Estimates, from a fitted model

# ML-estimated stiffness coefficient C12 [GPa]; ML-estimated shear modulus [gigapascals]
Ti0.48V0.52 [Im-3m], 100, 30
NbSi3, 80, 140
Co0.67Pt0.33, 160, 90
C0.91Mo0.2Ti0.8, 130, 200
TbYbErIn6Rh, 43, 40
ZnNi3O4, 130, 80
Zn0.185Mn0.555Fe0.18Cu0.08Al2O4, 170, 90
Dy1.2Sm0.8O3, 110, 69